Surrogate-model predictions

When Im-3m Li(110) on Pm-3m FeNi3(111) is calculated with ML-estimated r²SCAN+rVV10, the W_sep is 2.31 J/m^2.